Within ML-r2SCAN+rVV10, Mn2As3 (P4/nmm) is found to have a predicted bandgap of 0.00 eV.